Surrogate-model predictions

ML-predicted r2SCAN+rVV10 run on cubic BP(111)B/rhombohedral Ca2Pt3O8(0001) interface finished: work of separation = 2.5 J/m²
ML-predicted r2SCAN+rVV10 run on rhombohedral RbIO3(11-20)/cubic RbHgF3(100) interface finished: work of separation = 0.6 J/m²
ML-predicted r2SCAN+rVV10 run on Pm-3m TbHg(111) on Fd-3m Ge(111) (remark: this method failed a lab check: work of separation) finished: work of separation = 2.3 J/m²
ML-predicted r2SCAN+rVV10 run on cubic ErAs(100)/tetragonal La2BiO2(101) interface finished: work of separation = 0.9 J/m²
ML-predicted r2SCAN+rVV10 run on tetragonal Ba2Nb5O9(001)/tetragonal AlInP2(100) [zincblende (110)] interface (remark: this method failed a lab check: work of separation) finished: work of separation = 0.9 J/m²
ML-predicted r2SCAN+rVV10 run on cubic Li2S(110)/orthorhombic Bi2Al4O9(010) interface finished: work of separation = 0.4 J/m²
ML-predicted r2SCAN+rVV10 run on hexagonal BaAg5(11-21)/cubic RbI(100) interface (remark: this method failed a lab check: work of separation) finished: work of separation = 0.4 J/m²
ML-predicted r2SCAN+rVV10 run on cubic InTe(111)/hexagonal WB2(0001) interface finished: work of separation = 2.4 J/m²
ML-predicted r2SCAN+rVV10 run on Fm-3m Rb2Te(110) on F-43m ScNiSb(110) finished: work of separation = 0.8 J/m²
ML-predicted r2SCAN+rVV10 run on cubic Al(111)/rhombohedral MgAl2Se4(0001) interface (remark: this method failed a lab check: work of separation) finished: work of separation = 0.3 J/m²
ML-predicted r2SCAN+rVV10 run on cubic CsF(110)/monoclinic AlWO4(20-1) interface finished: work of separation = 0.4 J/m²
ML-predicted r2SCAN+rVV10 run on cubic TaN(100)/tetragonal La2BiO2(101) interface finished: work of separation = 1.3 J/m²
ML-predicted r2SCAN+rVV10 run on rhombohedral Ga2O3(01-12)/orthorhombic Ca2Sn(001) interface finished: work of separation = 1.6 J/m²
ML-predicted r2SCAN+rVV10 run on N-terminated Ti3AlN(001)–Ag(111) interface (remark: this method has passed no lab check, and failed one on pairs that react) finished: work of separation = 2 J/m²
ML-predicted r2SCAN+rVV10 run on tetragonal MoB(001)/hexagonal Zr5Si3(10-10) interface finished: work of separation = 4.2 J/m²
ML-predicted r2SCAN+rVV10 run on Fm-3m Ir(111) on R-3m CaCN2(01-12) (remark: this method failed a lab check: work of separation) finished: work of separation = 1.1 J/m²
ML-predicted r2SCAN+rVV10 run on tetragonal InGaSb2(100) [zincblende (110)]/monoclinic Ba2TiO4(10-1) interface finished: work of separation = 0.9 J/m²
ML-predicted r2SCAN+rVV10 run on Ta-terminated Ta2N(0001)–Al(001) interface (remark: this method has passed no lab check, and failed one on pairs that react) finished: work of separation = 4.3 J/m²
ML-predicted r2SCAN+rVV10 run on I41/a CaMoO4(001) on I41/a SrMoO4(001) finished: work of separation = 1.4 J/m²
ML-predicted r2SCAN+rVV10 run on orthorhombic BaTiO3(010)/cubic CsPbF3(110) interface finished: work of separation = 0.9 J/m²
ML-predicted r2SCAN+rVV10 run on cubic TiTc(110)/W(110) (Im-3m) interface finished: work of separation = 6.8 J/m²
ML-predicted r2SCAN+rVV10 run on tetragonal V8N(100)/cubic RuAl(100) interface finished: work of separation = 7.1 J/m²
ML-predicted r2SCAN+rVV10 run on tetragonal NbAs(001)/cubic LaSn3(100) interface finished: work of separation = 3.5 J/m²
ML-predicted r2SCAN+rVV10 run on tetragonal CdSnAs2(110)/rhombohedral GeTe(11-20) interface finished: work of separation = 0.8 J/m²